Surrogate-model predictions

According to ML-predicted r2SCAN+rVV10, Fm-3m PtSn2(111) on P63/mmc Ti3Al(10-10) has a work of separation of 2.6 J/m².

According to ML-predicted r2SCAN+rVV10, Ge(100) covered by LaCd(111) (remark: this method failed a lab check: work of separation) has a work of separation of 2.68 J/m².

According to ML-predicted r2SCAN+rVV10, tetragonal BaTiO3(210) covered by Zn(0001) (remark: this method failed a lab check: work of separation) has a work of separation of 0.96 J/m².

At the ML-predicted r2SCAN+rVV10 level, As2Se3(010) covered by LaPd3(100) (remark: this method failed a lab check: work of separation) shows a work of separation of 1.64 J/m².

At the ML-predicted r2SCAN+rVV10 level, CdO(100) covered by XeIF7(001) shows a work of separation of 0.2 J/m².

At the ML-predicted r2SCAN+rVV10 level, I4/m Ti4O5(101) on P63/m Sr3GaN3(0001) (remark: this method failed a lab check: work of separation) shows a work of separation of 2.66 J/m².

According to ML-predicted r2SCAN+rVV10, TeO2(101) covered by TiTe2(0001) (remark: this method failed a lab check: work of separation) has a work of separation of 0.24 J/m².

At the ML-predicted r2SCAN+rVV10 level, the Ce(001)/TiN(001) interface (remark: this method has passed no lab check, and failed one on pairs that react) shows a work of separation of 2.16 J/m².

At the ML-predicted r2SCAN+rVV10 level, LaRh2(111) covered by WC(10-10) shows a work of separation of 3.75 J/m².

At the ML-predicted r2SCAN+rVV10 level, LuNbO4(110) covered by TeO2(100) shows a work of separation of 0.76 J/m².

According to ML-predicted r2SCAN+rVV10, P6/mmm HfB2(10-11) on Fm-3m CaTe(100) (remark: this method failed a lab check: work of separation) has a work of separation of 1.4 J/m².

At the ML-predicted r2SCAN+rVV10 level, Dy(10-10) covered by YCu5(11-21) shows a work of separation of 2.77 J/m².

According to ML-predicted r2SCAN+rVV10, Zr(0001) on Ta-ended TaN(10−12) (tungsten carbide structure) (remark: this method has passed no lab check, and failed one on pairs that react) has a work of separation of 3.88 J/m².

According to ML-predicted r2SCAN+rVV10, TaTe4(100) covered by NbTe4(100) has a work of separation of 0.42 J/m².

At the ML-predicted r2SCAN+rVV10 level, Fm-3m Cs2SnCl6(110) on R-3m RbDyS2(0001) shows a work of separation of 0.24 J/m².

At the ML-predicted r2SCAN+rVV10 level, Fm-3m ScB12(100) on Fm-3m Pb(100) shows a work of separation of 1.27 J/m².

At the ML-predicted r2SCAN+rVV10 level, AgIn5Se8(001) covered by AgAlS2(101) shows a work of separation of 0.47 J/m².

At the ML-predicted r2SCAN+rVV10 level, TaS3(10-1) covered by PdHg(101) shows a work of separation of 0.63 J/m².

According to ML-predicted r2SCAN+rVV10, the V(110)/Mo-terminated Mo3Si(001) interface (remark: this method has passed no lab check, and failed one on pairs that react) has a work of separation of 5.16 J/m².

According to ML-predicted r2SCAN+rVV10, FeSe2(101) covered by Yb(100) (remark: this method failed a lab check: work of separation) has a work of separation of 2.01 J/m².

At the ML-predicted r2SCAN+rVV10 level, Cu2WS4(001) covered by Cu2SnTe3(101) (remark: this method failed a lab check: work of separation) shows a work of separation of 0.31 J/m².

At the ML-predicted r2SCAN+rVV10 level, PbSe(100) covered by Cu2O(111) shows a work of separation of 1.09 J/m².

At the ML-predicted r2SCAN+rVV10 level, Ir(001) on Ti-ended Ti2AlC(0001) (211 MAX structure) (remark: this method has passed no lab check, and failed one on pairs that react) shows a work of separation of 6.98 J/m².

At the ML-predicted r2SCAN+rVV10 level, I41/amd ScVO4(110) on R-3m BaTiF6(11-20) shows a work of separation of 0.44 J/m².

At the ML-predicted r2SCAN+rVV10 level, RbHoS2(10-11) covered by CuTe(001) (remark: this method failed a lab check: work of separation) shows a work of separation of 0.22 J/m².

According to ML-predicted r2SCAN+rVV10, Mg(0001) covered by TiRu(110) has a work of separation of 2.83 J/m².

At the ML-predicted r2SCAN+rVV10 level, NdSe(100) covered by YSb(100) shows a work of separation of 1.27 J/m².

At the ML-predicted r2SCAN+rVV10 level, TbAsO4(110) covered by ScAlN2(010) [wurtzite (10-10)] shows a work of separation of 1.97 J/m².

According to ML-predicted r2SCAN+rVV10, P6/mmm FeSn(20-21) on P21/c MoO2(010) has a work of separation of 1.34 J/m².

According to ML-predicted r2SCAN+rVV10, TmIn3(110) covered by NbSi2(10-10) has a work of separation of 2.65 J/m².

At the ML-predicted r2SCAN+rVV10 level, ThS2(100) covered by TiW(110) [bcc (110)] (remark: this method failed a lab check: work of separation) shows a work of separation of 2.43 J/m².

According to ML-predicted r2SCAN+rVV10, V(110) covered by LaRu2(111) has a work of separation of 3.41 J/m².